Output of a DFT surrogate for known or invented materials

We ran ML-r2SCAN on the titanium monoselenide–Cd2SeTe(001) interface and found that its specific interfacial energy is 0.34 J m⁻². When the Nb4N5–4H-SiC(000-1) interface is calculated with ML-r2SCAN, the specific interfacial energy is 0.79 J m⁻².